Surrogate-model predictions

| crystal | theory | remark | work of interfacial separation [J/m²] |
|---|---|---|---|
| Im-3m Fe(110) on R-3m RbTmS2(10-14) | estimated r²SCAN+rVV10 | this method failed a lab check: work of separation | 1.64 |
| I4/mmm Gd2BiO2(001)/I4/m Ti5Se4(100) | estimated r²SCAN+rVV10 | - | 1.47 |
| P63/mmc Ru(10-11)/Pm-3m YAg(100) | estimated r²SCAN+rVV10 | - | 4.01 |
| I4/mmm In(001)/Fm-3m Fe3Al(100) | estimated r²SCAN+rVV10 | - | 2.34 |